{"compound": "SrSiAs2", "space_group": "I-42d", "system": "at 300 K", "method": "ML-r²SCAN+rVV10", "heat-carrier mean free path (median) [nm]": 5.6}
{"compound": "RbNa2FeV2O8", "space_group": "P-3", "system": "at 300 K", "method": "ML-r²SCAN+U", "heat-carrier mean free path (median) [nm]": 10.7}
{"compound": "MoErO4F", "space_group": "#12", "system": "at T = 300 K", "method": "ML-r2SCAN meta-GGA", "heat-carrier mean free path (median) [nm]": 15.4}
{"compound": "Ac2CN2S2", "space_group": "#12", "system": "at T = 300 K", "method": "ML-r2SCAN meta-GGA", "heat-carrier mean free path (median) [nm]": 55}
{"compound": "MgBaGeS4", "space_group": "#11", "system": "at T = 300 K", "method": "ML-r²SCAN+rVV10", "heat-carrier mean free path (median) [nm]": 10.7}
{"compound": "CsRbSc2Te2Se2", "space_group": "P-1", "system": "at 300 K", "method": "ML-r²SCAN+rVV10", "heat-carrier mean free path (median) [nm]": 10.2}
{"compound": "ScHfTaO6", "space_group": "P42nm", "system": "at 300 K", "method": "ML-r2SCAN meta-GGA", "heat-carrier mean free path (median) [nm]": 44}
{"compound": "barium gadolinium niobate", "space_group": "#14", "system": "at T = 300 K", "method": "ML-r2SCAN meta-GGA", "heat-carrier mean free path (median) [nm]": 3.04}
{"compound": "Hg3AlBe3LiS8", "space_group": "#121", "system": "at T = 300 K", "method": "ML-r2SCAN meta-GGA", "heat-carrier mean free path (median) [nm]": 18.4}
{"compound": "MgLaPO", "space_group": "#166", "system": "at T = 300 K", "method": "ML-r2SCAN meta-GGA", "heat-carrier mean free path (median) [nm]": 73}
{"compound": "Ba2OS", "space_group": "#122", "system": "at T = 300 K", "method": "ML-r2SCAN meta-GGA", "heat-carrier mean free path (median) [nm]": 19.0}
{"compound": "KCaZn2(BO3)2F", "space_group": "P-31c", "system": "at 300 K", "method": "ML-r2SCAN meta-GGA", "heat-carrier mean free path (median) [nm]": 9.4}
{"compound": "Cd6UTe4O4", "space_group": "#42", "system": "at T = 300 K", "method": "ML-r2SCAN meta-GGA", "heat-carrier mean free path (median) [nm]": 15.6}
{"compound": "CrZn2LaO5", "space_group": "#140", "system": "at T = 300 K", "method": "ML-r²SCAN+U", "heat-carrier mean free path (median) [nm]": 26.9}
{"compound": "IrNi2Al3Ta2Li4", "space_group": "#1", "system": "at T = 300 K", "method": "ML-r2SCAN meta-GGA", "heat-carrier mean free path (median) [nm]": 86}
{"compound": "SrGa4Sb2O12", "space_group": "I4/m", "system": "at 300 K", "method": "ML-r2SCAN meta-GGA", "heat-carrier mean free path (median) [nm]": 17.9}
{"compound": "scheelite LuLF", "system": "at T = 300 K", "method": "ML-r2SCAN meta-GGA", "heat-carrier mean free path (median) [nm]": 41}
{"compound": "AlCo2Ta2Sb", "space_group": "#122", "system": "at T = 300 K", "method": "ML-r2SCAN meta-GGA", "heat-carrier mean free path (median) [nm]": 112}
{"compound": "CuLiRbPO4", "space_group": "#145", "system": "at T = 300 K", "method": "ML-r2SCAN meta-GGA", "heat-carrier mean free path (median) [nm]": 10.7}
{"compound": "BaGa2Ge3O10", "space_group": "Imm2", "system": "at 300 K", "method": "ML-r2SCAN meta-GGA", "heat-carrier mean free path (median) [nm]": 23.4}
{"compound": "CuAs2Pb6F8", "space_group": "#2", "system": "at T = 300 K", "method": "ML-r2SCAN meta-GGA", "heat-carrier mean free path (median) [nm]": 10.7}
{"compound": "Sn4Ba3P6", "space_group": "#11", "system": "at T = 300 K", "method": "ML-r2SCAN meta-GGA", "heat-carrier mean free path (median) [nm]": 18.2}
{"compound": "matlockite-type gadolinium oxide chloride", "system": "at T = 300 K", "method": "ML-r²SCAN+rVV10", "heat-carrier mean free path (median) [nm]": 11.1}
{"compound": "BiLa2O5H", "space_group": "#144", "system": "at T = 300 K", "method": "ML-r2SCAN meta-GGA", "heat-carrier mean free path (median) [nm]": 17.5}
{"compound": "Cu4Be3Si3O12S", "space_group": "P-43n", "system": "at 300 K", "method": "ML-r2SCAN meta-GGA", "heat-carrier mean free path (median) [nm]": 107}
{"compound": "OsNiSbO6", "space_group": "#102", "system": "at T = 300 K", "method": "ML-r²SCAN+U", "heat-carrier mean free path (median) [nm]": 111}
{"compound": "Lu2CsS4", "space_group": "#2", "system": "at T = 300 K", "method": "ML-r²SCAN+rVV10", "heat-carrier mean free path (median) [nm]": 26.6}
{"compound": "Sc2ZrO6", "space_group": "#15", "system": "at T = 300 K", "method": "ML-r2SCAN meta-GGA", "heat-carrier mean free path (median) [nm]": 24.7}
{"compound": "Na2Li14Ti3O14", "space_group": "Immm", "system": "at 300 K", "method": "ML-r2SCAN meta-GGA", "heat-carrier mean free path (median) [nm]": 20.7}
{"compound": "MnIn2SeS3", "space_group": "P1", "system": "at 300 K", "method": "ML-r²SCAN+rVV10", "heat-carrier mean free path (median) [nm]": 80}
{"compound": "TiYAsO6", "space_group": "#163", "system": "at T = 300 K", "method": "ML-r2SCAN meta-GGA", "heat-carrier mean free path (median) [nm]": 37}
{"compound": "magnesium silicon nitride", "space_group": "#122", "system": "at T = 300 K", "method": "ML-r2SCAN meta-GGA", "heat-carrier mean free path (median) [nm]": 146}